* Y6Mg4Fe3O14 (space group P-31m): ML-r2SCAN+U bulk modulus 141 GPa
* Pd(001)–Nb2C(01−11) (anti-CdI2 type) interface: ML-r2SCAN+rVV10 (remark: this method failed a lab check) work of separation 4.40 J/m²
* monoclinic intermetallic Ca6Cu5 (100) surface (space group C2/m): ML-r2SCAN work function 2.76 eV
* cubic Rb2ThTeO6 (space group Fm-3m): ML-r2SCAN predicted band gap 3.86 eV
* Mo (space group Im-3m), dilute Ca solute: ML-r2SCAN heat of solution from its element 2.86 eV
* Ag(110)/NdB3O6(10-1) interface: ML-r2SCAN+rVV10 with HSE06 band edges (remark: this method failed a lab check; 4f levels left out) electron barrier 3.20 eV
* tetragonal intermetallic MgAg2Zn2 (310) surface (space group P4/mbm): ML-r2SCAN work function 4.20 eV
* hexagonal tantalum zirconium carbide Ta4ZrC3 (10-10) surface (space group P63/mmc): ML-r2SCAN adsorption energy of S by r2SCAN -3.54 eV
* amorphous LaZrON (24.8 at.% La, 16.5 at.% Zr, 35.8 at.% O and 22.9 at.% N): ML-r2SCAN+rVV10 (remark: a learned potential made the glass) formation energy -2.84 eV/atom
* monoclinic Na4Cu9HgPd9Pt (space group Cm), palladium diffusing interstitially, path: the easiest: ML-r2SCAN on a learned potential's paths migration barrier 0.55 eV
* tetragonal intermetallic Zr2Pt2Pd (100) surface (space group P4/mbm): ML-r2SCAN work function 4.41 eV
* amorphous Ag54Ga46: ML-r2SCAN+rVV10 (remark: a learned potential made the glass) Young's modulus 61 GPa